At the ML-r2SCAN+rVV10 level, monoclinic TaAs₂ (201̄) with a cubic LaCd (100) overlayer (remark: this method failed a lab check) shows an interface separation energy of 2.9 J m⁻².